Compound & Space group & Theory & Predicted band gap E$_g$ [eV] \\
\hline
Li3Ce6Al4GaN14 & Fmmm & ML-HSE & 1.9 \\
C$_8$H$_8$FNO & P-1 & ML-HSE & 4.2 \\
Ca3Sc2O6 & I4/mmm & ML-G0W0 with spin-orbit coupling & 4.9 \\
Sc$_2$GaVN$_2$ & P6$_3$/mmc & ML-HSE & 0.0 \\